This document contains no calculations or measurements, only machine-learned estimates of what each named method would give. Some random noise has been added.

Our estimated r2SCAN+rVV10 estimate of the relaxed work of separation (cost per unit area of detaching the film, with the impurity on the more favourable face) for K (110) on tungsten carbide-structured MoC (10-11) with Al at a coverage of 2.33 ML trapped beneath the film (remark: this method has passed no lab check, and failed one on pairs that react) is 1.2 J m-2.
Within the estimated r2SCAN+rVV10 approximation, the relaxed work of separation (cost per unit area of detaching the film, with the impurity on the more favourable face) for Ti (0001) on WC-terminated ζ-Fe2N-structured W$_{2}$C (110) with 0.55 ML of C where the two meet (remark: this method has passed no lab check, and failed one on pairs that react) takes the value 6.9 J m-2.
Method: estimated r²SCAN; property: work of adhesion (energy per area to part the interface into relaxed surfaces, leaving the impurity where the energy is lower); structure: the interface between Tl (0001) and molybdenum disilicide-structured MoSi$_{2}$ (101) containing O at 5.3 atoms per nm² (remark: not checked against measurements); value: 1.19 J m-2.
Using estimated r2SCAN+rVV10, we find that the interfacial work of separation for the Pt (111)/rutile-structured IrO$_{2}$ (110) interface after the addition of 6.3e14 atoms/cm² of Cl (remark: this method has passed no lab check, and failed one on pairs that react) is about 1.2 J m-2.
The estimated r²SCAN result for the impurity-modified work of separation of a film of La (111) on CrB-structured VB (101) with an amount of C equivalent to 3/4 ML at the interface (remark: not checked against measurements) is 2.6 J m-2.
Modelling Pt (001) deposited over Cl at 3/4 monolayer coverage on lithium niobate-structured LiTaO$_{3}$ (10-10) (remark: not checked against measurements) with estimated r²SCAN, one finds that the relaxed separation work is 0.3 J m-2.
Using estimated r2SCAN+rVV10, we find that the relaxed film-substrate work of separation for the Cd (0001)/matlockite-structured LaOBr (001) boundary decorated with a sheet density of 1.2e15 S atoms per cm² (remark: this method failed a lab check: a work of adhesion's change between two substrates) is 0.3 J m-2.
